Neural-network predictions for materials that may not exist (not simulated directly)

Crystal; Symmetry; Functional; Result
BaYIO₆; P312, trigonal; ML-r2SCAN shifted to the HSE06 gap; refractive index perpendicular to the c axis at 589 nm 1.8
CsMgAsO₄; P2₁/c, monoclinic; ML-DFT (r2SCAN); electron polaron effective mass 1.0 m0
MgH₁₇C₁₅NCl₆O₃; P2, monoclinic; ML-r2SCAN+rVV10; band gap pressure coefficient -52 meV/GPa
FPd; P6₃/mmc, hexagonal; ML-DFT (r2SCAN); reflectivity (633 nm) 37 %